Estimated by a model fitted to DFT

## film of TaC(100) on Ba2OTe(001)
ML-r²SCAN+rVV10 results
remark: this method failed a lab check: work of separation
work of separation (WoS): 0.63 J/m^2

## film of Ni2In3(01-11) on IrO2(110)
ML-r²SCAN+rVV10 results
work of separation (WoS): 2.26 J/m^2

## film of Cu2CdGeSe4(103) on Cu2ZnGeSe4(103)
ML-r²SCAN+rVV10 results
work of separation (WoS): 1.24 J/m^2

## film of RuAl(110) on Au(111)
ML-r²SCAN+rVV10 results
work of separation (WoS): 3.01 J/m^2